Machine-learning estimates, not calculations

ML-r2SCAN+rVV10 gives F-43m NiMnSb(111) on C2/m Nb6C5(11-1) a work of separation of 3.5 J/m².
ML-r2SCAN+rVV10 gives the tetragonal TiGa3(101)/hexagonal ScB2(0001) interface a work of separation of 4.16 J/m².
ML-r2SCAN+rVV10 predicts that the kagome CoSn(20-21)/trigonal AgScSe2(10-12) interface (remark: this method failed a lab check: work of separation) has a work of separation of 1.17 J/m².
ML-r2SCAN+rVV10 gives the B2 TbMg(111)/trigonal Ti6O(0001) interface a work of separation of 2.94 J/m².
ML-r2SCAN+rVV10 predicts that the α-Ta(110)/cubic ZrRh3(111) interface has a work of separation of 5.22 J/m².
ML-r2SCAN+rVV10 predicts that the tetragonal Zr3Te(100)/tetragonal TiAl3(001) interface has a work of separation of 2.66 J/m².
ML-r2SCAN+rVV10 predicts that the B2 YAg(100)/tetragonal NbPd3(101) interface has a work of separation of 3.74 J/m².
ML-r2SCAN+rVV10 gives the hexagonal ZrNi3(10-11)/orthorhombic VB(111) interface a work of separation of 4.6 J/m².
ML-r2SCAN+rVV10 predicts that the α-Pt2Si(112)/cubic BeS(110) interface (remark: this method failed a lab check: work of separation) has a work of separation of 0.85 J/m².
ML-r2SCAN+rVV10 gives the Os(0001)/SrF2(110) interface (remark: this method failed a lab check: a work of adhesion's change between two substrates) a work of separation of 0.49 J/m².
ML-r2SCAN+rVV10 predicts that Cmcm CsCuO(100) on P21/c TaON(100) has a work of separation of 0.74 J/m².
ML-r2SCAN+rVV10 gives the tetragonal FePd(001)/β-PbF2(111) interface (remark: this method failed a lab check: work of separation) a work of separation of 1.43 J/m².
ML-r2SCAN+rVV10 gives the hexagonal Zr(0001)/hexagonal Tc(10-10) interface a work of separation of 4.86 J/m².
ML-r2SCAN+rVV10 predicts that the fcc Co(100)/tetragonal FeNi(001) interface has a work of separation of 6.64 J/m².
ML-r2SCAN+rVV10 predicts that the cubic TmMg(110)/hexagonal Mg(0001) interface has a work of separation of 1.67 J/m².
ML-r2SCAN+rVV10 predicts that P4/mmm MnAl(001) on P42/nmc Zn3P2(001) (remark: this method failed a lab check: work of separation) has a work of separation of 2 J/m².
ML-r2SCAN+rVV10 gives the hexagonal Ti(0001)/grossite CaAl4O7(100) interface (remark: this method failed a lab check: work of separation) a work of separation of 1.86 J/m².
ML-r2SCAN+rVV10 predicts that P213 PtAl(100) on P4/mbm Ta3B2(100) has a work of separation of 3.66 J/m².
ML-r2SCAN+rVV10 gives Pm-3m ZrIr3(100) on P63/mcm Zr5Al3C(10-10) a work of separation of 5.79 J/m².
ML-r2SCAN+rVV10 gives the cubic V3Sn(110)/cubic LaMg(111) interface a work of separation of 3.03 J/m².
ML-r2SCAN+rVV10 predicts that the triclinic HfZrO4(001) [baddeleyite (001)]/vacancy-ordered double perovskite Cs2ZrCl6(100) interface has a work of separation of 0.33 J/m².
ML-r2SCAN+rVV10 predicts that the hexagonal Ti2InN(0001)/hexagonal Sc2O2S(0001) interface (remark: this method failed a lab check: work of separation) has a work of separation of 2.23 J/m².
ML-r2SCAN+rVV10 predicts that the tetragonal CdSnAs2(101)/orthorhombic SnS(100) interface has a work of separation of 0.28 J/m².
ML-r2SCAN+rVV10 gives the cubic NaBr(110)/cubic ZnGa2O4(110) interface a work of separation of 0.67 J/m².
ML-r2SCAN+rVV10 predicts that R3m ZrCl2(0001) on Pna21 ZnCl2(110) has a work of separation of 0.24 J/m².
ML-r2SCAN+rVV10 predicts that the tetragonal HgCdTe2(100) [zincblende (110)]/cubic TiCoSb(110) interface has a work of separation of 1.41 J/m².
ML-r2SCAN+rVV10 gives Pbcn V2C(110) on P63/mmc V2AlC(0001) a work of separation of 4.89 J/m².
ML-r2SCAN+rVV10 gives the cubic ScAs(100)/hexagonal Ta2AlC(0001) interface a work of separation of 3.23 J/m².
ML-r2SCAN+rVV10 gives the hexagonal AgCoO2(0001)/orthorhombic Ta3N5(001) interface a work of separation of 1.85 J/m².
ML-r2SCAN+rVV10 predicts that the cubic TiN(100)/hexagonal TaB2(10-12) interface has a work of separation of 3.37 J/m².
ML-r2SCAN+rVV10 gives the C49 ZrSi2(001)/zinc-blende ZnTe(110) interface (remark: this method failed a lab check: work of separation) a work of separation of 0.75 J/m².
ML-r2SCAN+rVV10 predicts that Fm-3m BaF2(111) on Fm-3m CdF2(111) has a work of separation of 0.6 J/m².